Estimated by a model fitted to DFT

estimated HSE06 gives a nearest-neighbor pair of a Mn atom at an interstitial site and a W atom occupying a Ti site in rutile TiO2 a binding energy (positive if they attract) (W_Ti(0) + Mn_i(0) → W_Ti–Mn_i(0)) of 0.35 eV. ML-predicted HSE06 gives the Mo_Hf substitutional defect next to substitutional Mo on the Hf site in monoclinic HfO2 [P21/c] a binding energy evaluated at the conduction band's bottom of -0.42 eV. surrogate HSE06 gives Ti in place of one Si atom next to a Cl_i interstitial in 4H-SiC a binding energy of the +1 complex of 0.92 eV. ML-estimated HSE06 predicts that a nearest-neighbor pair of a V_Y vacancy and a Zn_Y substitution in bixbyite Y2O3 has a binding energy (positive if they attract) (Zn_Y(0) + v_Y(+1) → Zn_Y–v_Y(+1)) of 1.43 eV. ML-estimated HSE06 gives the Na interstitial with substitutional Zn on the Zr site as its nearest neighbour in monoclinic ZrO2 a stabilization energy of the pair in Zn_Zr(0) + Na_i(+1) → Zn_Zr–Na_i(+1) of 0.77 eV. estimated HSE06 predicts that P substituting for Ge and one Bi atom in place of a host Ge atom side by side in SiGe, ordered as zinc blende (the real alloy is random) (remark: shallow levels aren't counted) has a thermodynamic charge transition level (+2/+1) from the valence band of 0.86 eV. ML-estimated HSE06 predicts that nickel substituting for indium next to rhenium replacing an indium atom in zinc-blende InP has a binding energy of the 0 complex of 0.3 eV. ML-predicted HSE06 gives a nearest-neighbor pair of a V_Mo vacancy and tellurium at a sulfur site in 2H-MoS2 [P63/mmc] a binding energy (positive if they attract) (Fermi level at mid-gap) of 1.15 eV. ML-predicted r2SCAN gives Re(i) with charge 0 in C (diamond-cubic) a migration barrier of 3.36 eV. surrogate HSE06 predicts that a complex of one Ta atom in place of a host Al atom and the Ti_Al substitutional defect at nearest-neighbour separation in w-AlN has a defect-pair binding energy for Ta_Al(+1) + Ti_Al(0) → Ta_Al–Ti_Al(+1) of 0.63 eV. ML-HSE06 gives substitutional niobium on the beryllium sublattice next to an oxygen vacancy in wurtzite BeO [P63mc] (remark: shallow levels aren't counted) a thermodynamic charge transition level (+1/0) from the valence band of 5.97 eV. ML-HSE06 gives a nearest-neighbor pair of Ta on the Ga site and La in place of one Ga atom in zinc-blende GaAs (remark: shallow levels aren't counted) a E_C − ε(+1/0) of 0.41 eV. surrogate HSE06 predicts that Au occupying one Si site immediately neighbouring interstitial Co in diamond cubic Si [Fd-3m] (remark: shallow levels aren't counted) has a E_C − ε(+1/0) of 0.84 eV. surrogate r2SCAN gives the interstitial Sn atom [+2] in In2O3 (bixbyite) a migration barrier of 1.36 eV. estimated HSE06 gives a nearest-neighbor pair of a cobalt atom at an interstitial site and substitutional molybdenum on the hafnium sublattice in hafnon, HfSiO4 (remark: shallow levels aren't counted) a E(+2/+1) − E_VBM of 2.91 eV. ML-estimated HSE06 gives S on the O sublattice paired with Hf at a site normally held by Si at nearest-neighbour distance in alpha-quartz SiO2 [P3221] a binding energy in the neutral charge state of 0.08 eV. ML-predicted HSE06 predicts that titanium replacing a magnesium atom paired with a nickel atom at an interstitial site in MgO [Fm-3m] has a defect-pair binding energy for Ti_Mg(0) + Ni_i(0) + e⁻ → Ti_Mg–Ni_i(-1) of 0.68 eV. ML-estimated HSE06 gives a complex of an Al_W substitution and a fluorine atom occupying a selenium site in 2H-WSe2 a charge-neutral pair binding energy of 2.05 eV. estimated HSE06 predicts that one Si atom in place of a host Hf atom as a nearest neighbour of the Ta_Zr substitutional defect in Hf0.5Zr0.5O2 in hafnia's polar orthorhombic form, with Hf and Zr in alternate (001) planes has a binding energy (positive if they attract) (Si_Hf(-2) + Ta_Zr(-3) → Si_Hf–Ta_Zr(-5)) of -0.57 eV. ML-r2SCAN predicts that the +2 state of the Se_N–V_N complex in β-Si3N4 has a kinetic barrier to long-range diffusion of 4.97 eV. ML-estimated HSE06 gives Hf on the Sn sublattice next to the Zr-on-Sn substitution in rutile SnO2 a binding energy (attraction positive) for Hf_Sn(0) + Zr_Sn(+1) → Hf_Sn–Zr_Sn(+1) of 0.27 eV. ML-HSE06 predicts that one Zr atom in place of a host La atom next to Be substituting for La in A-type La2O3 has a binding energy (positive if they attract) (Be_La(+1) + Zr_La(+1) → Be_La–Zr_La(+2)) of 0.46 eV. ML-estimated HSE06 predicts that the Ge_Al-V_La complex in rhombohedral LaAlO3 has a reaction energy gain for Ge_Al(+1) + v_La(-3) → Ge_Al–v_La(-2) of 0.44 eV. surrogate HSE06 predicts that oxygen replacing a silicon atom paired with a Be_i interstitial in sinoite (Si2N2O) has a binding energy, neutral complex from neutral partners of 5.25 eV. ML-predicted HSE06 predicts that the nearest-neighbour pair of the K_i defect and Ta on the Al sublattice in theta-Al2O3 [C2/m] has a neutral binding energy of 1.31 eV. ML-predicted HSE06 gives Ag on Si's site next to Ba on Zr's site in ZrSiO4 [I41/amd] (remark: shallow levels aren't counted) a thermodynamic +1/0 level above the valence band of 0.62 eV. ML-estimated HSE06 predicts that a H atom at an interstitial site beside a W atom occupying a Zn site in InGaZnO4 [P2/m] (an ordered alloy) has a binding energy (attraction positive) for W_Zn(+2) + H_i(+1) → W_Zn–H_i(+3) of -0.51 eV. ML-HSE06 gives the 1NN complex of a single S atom replacing Se with one La atom in place of a host Zn atom in cubic ZnSe an energy gain upon La_Zn(+1) + S_Se(0) → La_Zn–S_Se(+1) of 0.16 eV. surrogate r2SCAN predicts that La migration by the interstitial mechanism in BN [P63/mmc] (hexagonal, charge +1) has a migration barrier of 0.41 eV. estimated r2SCAN predicts that migration of interstitial Be in SnO [P4/nmm] (tetragonal, charge +2) has a migration barrier of 0.74 eV. estimated HSE06 predicts that a complex of beryllium replacing a gallium atom and a W_Ga substitution in zinc-blende GaP has a binding energy for Be_Ga(-1) + W_Ga(+1) → Be_Ga–W_Ga(0) of 0.39 eV. estimated HSE06 gives interstitial N beside an extra, interstitial Be atom in zinc-blende AlAs [F-43m] a binding energy, neutral complex from neutral partners of 1.34 eV.